Estimated by a model fitted to DFT

Compound & Method & Remark & Result \\
\hline
Fm-3m Pd(110) on P63/mmc Cd(0001) & estimated r2SCAN+rVV10 & - & ideal work of separation (W$_{sep}$) 3.2 J/m^2 \\
P-3m1 SrMg2Bi2(10-11) on Fm-3m Xe(111) & estimated r2SCAN+rVV10 & - & ideal work of separation (W$_{sep}$) 0.2 J/m^2 \\
Cu$_2$CdSiTe$_4$ (001) [I$\bar{4}$2m]/Li$_3$NbO$_4$ (100) [I$\bar{4}$3m] & estimated r2SCAN+rVV10 & - & ideal work of separation (W$_{sep}$) 0.5 J/m^2 \\
TaSi$_2$ (0001) [P6$_4$22]/Co (0001) [P6$_3$/mmc] & estimated r2SCAN+rVV10 & - & ideal work of separation (W$_{sep}$) 4.5 J/m^2 \\
NbAu$_2$ (11$\bar{2}$0) [P6/mmm]/PbI$_2$ (0001) [P6$_3$mc] [4H polytype] & estimated r2SCAN+rVV10 & this method failed a lab check: work of separation & ideal work of separation (W$_{sep}$) 0.6 J/m^2 \\
Pt (001) deposited on NiSi$_2$ (111) & estimated r2SCAN+rVV10 & this method has passed no lab check, and failed one on pairs that react & separation work 4.4 J/m^2 \\
Fe (110) deposited on RuO$_2$ (101) & estimated r2SCAN+rVV10 & this method has passed no lab check, and failed one on pairs that react & separation work 3.8 J/m^2 \\
TiS$_3$ (001) [P2$_1$/m]/CaZn$_2$As$_2$ (10$\bar{1}$1) [P$\bar{3}$m1] & estimated r2SCAN+rVV10 & - & ideal work of separation (W$_{sep}$) 0.4 J/m^2 \\
I4/mmm La2BiO2(103) on Fd-3m Si(110) & estimated r2SCAN+rVV10 & this method failed a lab check: work of separation & ideal work of separation (W$_{sep}$) 1.7 J/m^2 \\
Hf$_3$AlN (021) [Cmcm]/HfRu (110) [Pm$\bar{3}$m] & estimated r2SCAN+rVV10 & - & ideal work of separation (W$_{sep}$) 4.2 J/m^2 \\
Ta$_3$Al$_2$C (100) [P4$_1$32]/FeAl$_6$ (111) [Cmcm] & estimated r2SCAN+rVV10 & - & ideal work of separation (W$_{sep}$) 3.5 J/m^2 \\
Ba (110) deposited on RuB$_2$ (210) & estimated r2SCAN+rVV10 & this method has passed no lab check, and failed one on pairs that react & separation work 2.2 J/m^2 \\
C2/c BiO2(100) on 4H SiC(11-20) & estimated r2SCAN+rVV10 & - & ideal work of separation (W$_{sep}$) 2.1 J/m^2 \\
Pnma TiSi(110) on P4/nmm InBi(001) & estimated r2SCAN+rVV10 & - & ideal work of separation (W$_{sep}$) 1.1 J/m^2 \\
Im-3m Mo(100) on Pmmn TaNi3(010) & estimated r2SCAN+rVV10 & - & ideal work of separation (W$_{sep}$) 4.9 J/m^2 \\
Ti$_2$N (110) [P4$_2$/mnm]/Ti (10$\bar{1}$1) [P6$_3$/mmc] & estimated r2SCAN+rVV10 & - & ideal work of separation (W$_{sep}$) 4.4 J/m^2 \\
TbMg (100) [Pm$\bar{3}$m]/OsP$_2$ (101) [Pnnm] & estimated r2SCAN+rVV10 & this method failed a lab check: work of separation & ideal work of separation (W$_{sep}$) 3.6 J/m^2 \\
Ag$_2$O (100) [Pn$\bar{3}$m]/Cs$_2$TeBr$_6$ (100) [Fm$\bar{3}$m] & estimated r2SCAN+rVV10 & - & ideal work of separation (W$_{sep}$) 0.5 J/m^2 \\
Im-3m Nb(100) on P63/mmc MnTe(10-10) & estimated r2SCAN+rVV10 & this method failed a lab check: work of separation & ideal work of separation (W$_{sep}$) 2 J/m^2 \\
NbN (100) [Fm$\bar{3}$m]/AuSn (10$\bar{1}$0) [P6$_3$/mmc] & estimated r2SCAN+rVV10 & - & ideal work of separation (W$_{sep}$) 1.1 J/m^2 \\
ZrGe$_2$ (021) [Cmcm]/CsPbBr$_3$ (010) [Pnma] & estimated r2SCAN+rVV10 & this method failed a lab check: work of separation & ideal work of separation (W$_{sep}$) 0.5 J/m^2 \\
Co$_2$Si (100) [Pnma]/RbAlF$_4$ (111) [P4/mbm] & estimated r2SCAN+rVV10 & this method failed a lab check: work of separation & ideal work of separation (W$_{sep}$) 0.8 J/m^2 \\
P63/m Nb3Se4(10-10) on Pmmn Cu3Al(100) & estimated r2SCAN+rVV10 & - & ideal work of separation (W$_{sep}$) 1.4 J/m^2 \\
Pbcn BiVO4(001) on Immm Li2PdO2(001) & estimated r2SCAN+rVV10 & - & ideal work of separation (W$_{sep}$) 1 J/m^2 \\